Machine-learning estimates, not calculations

Task: estimate the estimated HSE06 result for interstitial Ni and Fe at a site normally held by Hf on neighbouring sites in monoclinic HfO2 (space group P21/c) (remark: shallow levels aren't counted).
Answer: E(+3/+2) − E_VBM 0.33 eV

Task: estimate the ML-predicted HSE06 result for a Ge_Si substitution paired with a H_i interstitial in 3C-SiC (space group F-43m).
Answer: binding energy of the complex formed via Ge_Si(0) + H_i(+1) → Ge_Si–H_i(+1) 0.13 eV

Task: estimate the estimated HSE06 result for the P_O-Si_Al pair in α-Al2O3 (remark: shallow levels aren't counted).
Answer: transition level above valence band (+3/+2) 1.55 eV

Task: estimate the ML-predicted HSE06 result for the Sn-on-Ga substitution and Ca at a site normally held by Ga on neighbouring sites in β-Ga2O3.
Answer: complex binding energy for total charge 0 0.42 eV

Q: What does surrogate HSE06 give for Ti occupying one Ga site and In at a site normally held by Ga side by side in zinc-blende GaAs (remark: shallow levels aren't counted)?
A: The ε(+1/0) measured down from the conduction band edge is 0.67 eV.

Q: What does ML-predicted HSE06 give for Ga on Mg's site next to Hf on Mg's site in MgO (space group Fm-3m) (remark: shallow levels aren't counted)?
A: The ε(+3/+1) − E_V is 4.64 eV.

Task: estimate the surrogate HSE06 result for the Y_Al substitutional defect as a nearest neighbour of the Re_Al substitutional defect in wurtzite AlN (space group P63mc).
Answer: binding energy for Re_Al(+2) + Y_Al(0) → Re_Al–Y_Al(+2) 0.15 eV

Task: estimate the ML-predicted HSE06 result for C on Ga's site next to interstitial F in wurtzite GaN.
Answer: binding energy (positive if they attract) (Fermi level at the valence band's top) 1.27 eV